Output of a DFT surrogate for real and hypothetical materials (not first-principles results).

1. amorphous Ge26Ag36Se24Te14: ML-r2SCAN+rVV10 (remark: a learned potential made the glass) modulus of elasticity in tension 37.6 GPa
2. VPd3 on AlN(0001): ML-r2SCAN with HSE06 band edges (remark: this method failed a lab check) n-SBH 3.03 eV
3. Ag3CsTe2 (space group C2/m), (010) surface, from the bulk band edges: ML-HSE ionization energy 4.52 eV
4. cubic KF(100)/cubic Cs2PbCl6(100) heterojunction: ML-r2SCAN+rVV10 with HSE06 band edges valence band offset (KF relative to Cs2PbCl6) -1.22 eV
5. SrCr2SnSe4 (space group C2221): ML-r²SCAN electronic contribution to the dielectric constant from r2SCAN 11.3
6. GaVBa2SbO8 (space group C2/c): ML-r2SCAN+U and HSE06 total (electronic + ionic) dielectric constant 14.9
7. Mg3TeSe2 (space group Cc): ML-r²SCAN elastic shear modulus 16.5 GPa
8. amorphous As40Ge12Se48: ML-r2SCAN+D3 (remark: a learned potential made the glass) formation energy per atom -0.04 eV atom⁻¹
9. amorphous 78SiO2–22WO3 (mol%): ML-r2SCAN with HSE06's shift (remark: a learned potential made the glass; this method failed a lab check) predicted Tauc gap energy ET 4.68 eV
10. Cd6Mg2Te7S (space group I-42d), Te_Mg defect: ML-r2SCAN+rVV10 with HSE06 band edges (remark: further charges may be stable) (1+/0) thermodynamic transition level above the valence band edge 0.55 eV
11. Si covered by amorphous TaO2.14N0.24: ML-r2SCAN with hybrid band edges (remark: a learned potential made the glass; this method failed a lab check) conduction band offset (Ta1O2.14N0.24 relative to Si) 0.48 eV
12. AlLaN2 (space group Pna2_1): ML-r²SCAN average lattice thermal conductivity κL at 300 K without isotope scattering (Boltzmann transport equation, r2SCAN) 5.9 W/m-K
13. fcc Ni, dilute La impurity: ML-r²SCAN ΔH_sol (elemental solute reference) 2.21 eV
14. BeOs3Hf2 (space group P6_3/mmc), (0001) surface: ML-r²SCAN E_surf 2.66 J m-2
15. Sb3CdO7 (space group Pm): ML-r2SCAN+U and HSE06 electronic dielectric constant 4.68
16. Al4AsP3 (space group Pmn2_1): ML-r²SCAN (remark: without LO-TO splitting) top zone-centre optical mode 454 cm-1